Approximate values from a learned model for possibly hypothetical materials (not first-principles results)

At the ML-DFT (r2SCAN) level, Ti2MnB2 (space group P4/mbm) shows a formation energy per atom of -0.75 eV per atom.
At the ML-r2SCAN+U level, Co₁₃O₂₀ (space group P2, No. 3) shows a predicted bandgap of 1.29 eV.
According to ML-r2SCAN+D3, S₁₄Si₁₀Se₇₆ glass (remark: a learned potential made the glass) has a predicted electronic band gap ignoring tail states of 1.81 eV.
According to ML-DFT (r2SCAN), the (201) surface of Sr2Zn4Ni3Sn2 (space group Cm) has a surface energy of 0.91 J m-2.
At the ML-r2SCAN with HSE06's shift level, Al₀.₅₅B₀.₃₁Zr₀.₁₄O₁.₂₆₂N₀.₂₀₅ glass (remark: a learned potential made the glass; this method failed a lab check) shows a predicted Tauc band gap of 4.79 eV.
According to ML-DFT (LDA), PrPdGe₃ (space group I4mm, No. 107) has a bulk modulus B_0 of 108 GPa.
According to ML-hybrid DFT (HSE06), SrAl₂O₄ (space group Pmmn, No. 59) has an optical permittivity ε_opt of 3.00.
At the ML-r2SCAN+rVV10 level, BaMg₂MnSe₄ (space group P1, No. 1) shows a formation energy per atom of -1.51 eV per atom.
According to ML-r2SCAN+rVV10, the CaCl₂ homobilayer (remark: this method failed a lab check) has a work of separation of 0.194 J m-2.
At the ML-r2SCAN+rVV10 level, Ge₁₉As₁₃Zr₄₄Sb₂₄ glass (remark: a learned potential made the glass) shows a formation energy per atom of -0.60 eV per atom.
According to ML-r2SCAN+rVV10 with HSE06 band edges, single-layer BiOBr in contact with Ti(101̄1) (remark: this method failed a lab check) has a φ_Bn of -0.46 eV.
According to ML-DFT (r2SCAN), the (001) face of InSbSiSe₅ (space group P1̄, No. 2) has a surface energy of 0.06 J m-2.